Values estimated by a neural network (not first-principles results):

Q: What does an ML model of a dielectric-dependent hybrid+SOC give for the Ca0.5Ba0.5TiO3–PbTiO3 heterointerface, (001) orientation, at the in-plane lattice constant of KTaO3 (remark: this method failed a lab check)?
A: The valence band offset of Ba0.5Ca0.5TiO3 with respect to PbTiO3 is -0.98 eV.

Task: estimate the ML-HSE06 on a learned potential's paths result for aluminum vacancy migration in orthorhombic LiMgAlP2 (space group No. 33) (ion charge: 3, path: the easiest).
Answer: diffusion energy barrier 1.32 eV